Predictions of a model fitted to DFT for known or invented materials (not calculations)

NbRu5Ge4 in P-1; ML-r²SCAN; estimated bandgap energy 0.00 eV
PdCo2In2Sc5 in P4/mbm; ML-r²SCAN; estimated bandgap energy 0.00 eV
Sn3ZrS6 in P1; ML-r2SCAN+rVV10; estimated bandgap energy 0.71 eV
AlCuCa in P-6m2; ML-r²SCAN; estimated bandgap energy 0.00 eV
MnHfMoO7 in P-3; ML-r2SCAN+U; estimated bandgap energy 2.68 eV
TlAu2Sb in P-6m2; ML-r²SCAN; estimated bandgap energy 0.00 eV
Ga2Au4Na in P2_1/c; ML-r2SCAN+rVV10; estimated bandgap energy 0.00 eV
CaHo8Ba2 in C2/m; ML-r²SCAN (remark: 4f levels left out); estimated bandgap energy 0.00 eV
Ni2Li2Si in R-3m; ML-r²SCAN; estimated bandgap energy 0.00 eV
Sr4Rh2Tm5 in Pbam; ML-r²SCAN (remark: 4f levels left out); estimated bandgap energy 0.00 eV
Fe8B2Mo in P3m1; ML-r²SCAN; estimated bandgap energy 0.00 eV
CrTbSi in P-3; ML-r²SCAN (remark: 4f levels left out); estimated bandgap energy 0.00 eV
Zn6Y5Ba in Cmmm; ML-r²SCAN; estimated bandgap energy 0.00 eV
Ga3Rh2NiTi3 in P-62m; ML-r²SCAN; estimated bandgap energy 0.00 eV
MgSr2RaGe2O8 in P-3; ML-r²SCAN; estimated bandgap energy 4.60 eV
TaFe14Ga in Cmmm; ML-r²SCAN; estimated bandgap energy 0.00 eV
LuDy7Ti16O44 in P1; ML-r2SCANh (remark: 4f levels left out); estimated bandgap energy 4.23 eV
MgNi2O4 in I41/amd; ML-r²SCAN; estimated bandgap energy 0.14 eV
Cu5W in I4_132; ML-r²SCAN; estimated bandgap energy 0.00 eV
Cs2NaAg3Cl6 in P2/c; ML-r2SCAN+rVV10; estimated bandgap energy 2.81 eV
Au5Zn10V18Ta12 in C2/m; ML-r²SCAN; estimated bandgap energy 0.00 eV
BeLu2O4 in Pnma; ML-r²SCAN; estimated bandgap energy 4.53 eV
rubidium aluminate in Pbca; ML-r²SCAN; estimated bandgap energy 4.75 eV
NiBa4S2 in Cmcm; ML-r²SCAN; estimated bandgap energy 0.00 eV